Estimates, from a fitted model

Columns: ML-estimated refractive index; ML-estimated formation enthalpy [eV/atom]; ML-estimated volume per atom [Å³]
CsY(CN2)2 1.85 -0.76 17.4
RbHo2MgSb2P 3.36 -1.04 30
K2TeWO7 1.89 -1.92 14.7
K2MnCO5 1.78 -1.92 13.9
Al2Ge3P6I18N10 2.27 -0.31 32
Bi6O14SeTi 2.36 -1.48 15.0
Mg3Y2Ge3O12 1.80 -2.89 11.8
Zn(NNa3)2Br2 (Imma) 1.90 -0.78 20
Be3Al2Ge6O18 (P6/mcc) 1.66 -2.46 12.1
LiZnAlF6 1.41 -3.36 10.5
Bi2TeS2 4.80 -0.27 28
BaGeTe3 3.11 -0.89 35
KBe4SbO7 1.72 -2.64 10.0
LiTe2BiO6 2.17 -1.35 15.1
KY(GeO3)2 1.72 -2.56 14.6
K2FeH12Se2O14 1.56 -1.19 11.2